Estimated by a model fitted to DFT

{"formula": "SiC", "sg": "P63mc", "case": "sulfur migration by the interstitial mechanism, 4H, charge +1", "xc": "estimated HSE06", "migration barrier [eV]": 2.02}
{"formula": "Al2O3", "sg": "R-3c", "case": "interstitial manganese diffusion, corundum, charge +2", "xc": "ML-predicted HSE06", "long-range migration barrier [eV]": 3.45}
{"formula": "monoclinic HfO2", "case": "K on Hf's site next to interstitial Co", "xc": "ML-predicted HSE06", "binding energy (positive if they attract) (K_Hf(-3) + Co_i(+2) → K_Hf–Co_i(-1)) [eV]": 1.97}
{"formula": "rutile GeO2", "sg": "P42/mnm", "case": "complex of F on the O site and Y on the Ge site", "xc": "ML-predicted HSE06", "binding energy of the pair in charge state +1 [eV]": 0.67}
{"formula": "alpha-quartz SiO2", "sg": "P3221", "case": "B_Si-V_Si complex", "xc": "estimated HSE06", "binding energy at E_F = the conduction band's bottom [eV]": -2.08}
{"formula": "HfZrO4", "sg": "Pc", "case": "N atom occupying an O site paired with Zn in place of one Hf atom, an ordered alloy", "xc": "ML-predicted HSE06", "binding energy (positive if they attract) (N_O(+1) + Zn_Hf(-2) → N_O–Zn_Hf(-1)) [eV]": 1.04}
{"formula": "β-Ga2O3", "case": "Be on Ga's site next to Y on Ga's site", "xc": "surrogate HSE06", "fixed-charge binding energy (q = +1) [eV]": 0.45}